CsBa<sub>2</sub>Br<sub>5</sub> (space group Immm, No. 71) | ML-r²SCAN+rVV10 | electron density-of-states effective mass 0.72 m₀
C<sub>22</sub>H<sub>36</sub>MnN<sub>6</sub>O<sub>12</sub> (space group P-1, No. 2) | ML-r²SCAN+rVV10 | electron density-of-states effective mass 6.5 m₀
BaBi<sub>2</sub>PtO<sub>6</sub> (space group R3m, No. 160) | ML-DFT-r2SCAN | electron density-of-states effective mass 1.61 m₀
Ge2H5AgN2O5 (space group P21/c) | ML-r²SCAN+rVV10 | electron density-of-states effective mass 0.48 m₀